| formula | theory | remark | formation energy [eV/atom] |
|---|---|---|---|
| Co<sub>82</sub>Fe<sub>6</sub>Ta<sub>6</sub>B<sub>6</sub> metallic glass (at.%) | ML-DFT (r2SCAN) | a learned potential made the glass | 0.08 |
| a-Hf<sub>10</sub>C<sub>72</sub>H<sub>18</sub> (at.%, density 1.800 g/cm³) | ML-r2SCAN+rVV10 | a learned potential made the glass | 0.16 |